Learned estimates of DFT results for possibly hypothetical materials (not first-principles results):

Calculations on a Sb(0001)/Sc2O3(110) (bixbyite type) stack with ML-r²SCAN+rVV10 with HSE06 band edges yield a Schottky barrier height for electrons of 3.2 eV. With ML-r²SCAN+rVV10 with HSE06 band edges, we obtain for Hf(0001) on YOF(0001) (rhombohedral oxyfluoride structure) a Schottky barrier height for electrons of 2.0 eV. Calculations on an Al3Sc(111)/ZrO2(101) (tetragonal zirconia structure) stack with ML-r²SCAN+rVV10 with HSE06 band edges yield a Schottky barrier height for electrons of 1.3 eV. Calculations on a Cd(0001)/YAlO3(100) (orthorhombic perovskite type) stack with ML-r²SCAN+rVV10 with HSE06 band edges yield a Schottky barrier height for electrons of 3.0 eV. With ML-r²SCAN+rVV10 with HSE06 band edges, we obtain for a Rh(111)/CeO2(111) (fluorite type) stack a Schottky barrier height for electrons of 0.9 eV. Calculations on a Nb(110)/Ga2O3(0001) (corundum structure) stack with ML-r²SCAN+rVV10 with HSE06 band edges yield a Schottky barrier height for electrons of 0.7 eV. With ML-r²SCAN+rVV10 with HSE06 band edges, we obtain for Nb(110) on Zr-ended SrZrO3(010) (orthorhombic perovskite structure) a Schottky barrier height for electrons of 1.3 eV. Calculations on TiAl(101) on CaMoO4(112) (scheelite structure) with ML-r²SCAN+rVV10 with HSE06 band edges yield a Schottky barrier height for electrons of 0.5 eV. Calculations on a TiN(001)/Pb-ended PbTiO3(100) (tetragonal perovskite type) stack with ML-r²SCAN+rVV10 with HSE06 band edges yield a Schottky barrier height for electrons of 0.5 eV. Calculations on a Cu3Au(111)/BeO(11−20) (wurtzite type) stack with ML-r²SCAN+rVV10 with HSE06 band edges yield a Schottky barrier height for electrons of 5.3 eV. With ML-r²SCAN+rVV10 with HSE06 band edges, we obtain for a TiN(001)/Sc2Si2O7(111) (thortveitite type) stack a Schottky barrier height for electrons of 1.4 eV. With ML-r²SCAN+rVV10 with HSE06 band edges, we obtain for Rh(111) on Al2O3(11−20) (corundum structure) a Schottky barrier height for electrons of 3.7 eV. With ML-r²SCAN+rVV10 with HSE06 band edges, we obtain for a K(110)/LaAlO3(10−10) (rhombohedral perovskite type) stack a Schottky barrier height for electrons of 0.6 eV. With ML-r²SCAN+rVV10 with HSE06 band edges, we obtain for a Pb(001)/LiF(110) (rock salt type) stack a Schottky barrier height for electrons of 6.0 eV. With ML-r²SCAN+rVV10 with HSE06 band edges, we obtain for an Ag(111)/CaMoO4(112) (scheelite type) stack a Schottky barrier height for electrons of 0.7 eV. With ML-r²SCAN+rVV10 with HSE06 band edges, we obtain for a Mo(110)/MgGa2O4(001) (spinel type) stack a Schottky barrier height for electrons of 1.1 eV. Calculations on a Rh(001)/Si-ended La2SiO5(010) (X1 oxyorthosilicate type) stack with ML-r²SCAN+rVV10 with HSE06 band edges yield a Schottky barrier height for electrons of 2.7 eV. Calculations on Ru(0001) on Ta3N5(110) (pseudobrookite structure) with ML-r²SCAN+rVV10 with HSE06 band edges yield a Schottky barrier height for electrons of 0.6 eV. Calculations on Ni(111) on Al2SiO5(001) (andalusite structure) with ML-r²SCAN+rVV10 with HSE06 band edges yield a Schottky barrier height for electrons of 3.7 eV. Calculations on a Cu3Au(111)/YAlO3(100) (orthorhombic perovskite type) stack with ML-r²SCAN+rVV10 with HSE06 band edges yield a Schottky barrier height for electrons of 3.5 eV. With ML-r²SCAN+rVV10 with HSE06 band edges, we obtain for a Ga(010)/La2SiO5(−101) (X1 oxyorthosilicate type) stack a Schottky barrier height for electrons of 2.6 eV. Calculations on an Ag(001)/BaWO4(001) (scheelite type) stack with ML-r²SCAN+rVV10 with HSE06 band edges yield a Schottky barrier height for electrons of 1.9 eV. With ML-r²SCAN+rVV10 with HSE06 band edges, we obtain for a NiAl(110)/Ta2O5(110) (B-type pentoxide type) stack a Schottky barrier height for electrons of 1.4 eV. With ML-r²SCAN+rVV10 with HSE06 band edges, we obtain for Co(0001) on MgF2(110) (rutile structure) a Schottky barrier height for electrons of 3.1 eV.